A fitted model's guesses for real and hypothetical materials (not first-principles results).

ML-r²SCAN run on ScHfInAl (space group P4mm), In and Sc on each other's sites, charge: 0 finished: formation energy of a pair of neighbouring anti-site defects = 1.14 eV
ML-r²SCAN run on CdZn3Se4 (space group P-43m), (Cd_Zn + Zn_Cd) defect complex, charge: 0 finished: formation energy of a pair of neighbouring anti-site defects = -0.08 eV
ML-r²SCAN run on NiAl (space group Pm-3m), Al and Ni on each other's sites, charge: 0 finished: formation energy of a pair of neighbouring anti-site defects = 2.28 eV
ML-r²SCAN run on UScPo3 (space group Cmcm), (Po_U + U_Po) defect complex, charge: 0 finished: formation energy of a pair of neighbouring anti-site defects = 4.04 eV
ML-r²SCAN run on MnAlCu3Si6 (space group Imma), (Al_Mn + Mn_Al) defect complex, charge: 0 finished: formation energy of a pair of neighbouring anti-site defects = 1.18 eV
ML-r2SCAN+U run on Ti2OsRuO8 (space group C2/c), (Ru_Ti + Ti_Ru) defect complex, charge: 0 finished: formation energy of a pair of neighbouring anti-site defects = -0.23 eV
ML-r²SCAN run on NiSn (space group C2/m), (Ni_Sn + Sn_Ni) defect complex, charge: 0 finished: formation energy of a pair of neighbouring anti-site defects = 2.42 eV
ML-r²SCAN run on YSrPd (space group F-43m), (Y_Sr + Sr_Y) defect complex, charge: 0 finished: formation energy of a pair of neighbouring anti-site defects = -0.02 eV